Estimates, from a fitted model

# ML-estimated fundamental gap [eV]; ML-estimated Young's modulus [GPa]
Nb2Te11Tl4 | 0.57 26
Gd4ZrSe4O4 | 1.26 110
Rb6Ho2Ge3Sb6S21 | 2.08 32
RbDyZnS3 | 3.27 53
Sn0.4985Si0.4985Se | 1.22 41
RbNbS2 (space group P6_3/mmc) | 1.26 120
Fe1.98Co0.02O3 | 2.15 220
Cs3Cu19.8Ag0.2Te13 | 0.68 43
Y0.96Er0.04MnO3 | 1.31 190
AgGa(PTe3)2 | 0.92 33
Rb2InBr6 | 2.98 16
Li2In2Si0.96Sn0.04Se6 (space group Cc) | 2.54 41
NaLu2InSe2S3 | 2.28 60
Ga5.4Sn0.6Te10Pb | 0.96 39
KCoS1.5Te0.5 | 1.14 51
Bi2Te1.87Se1.13 | 0.26 48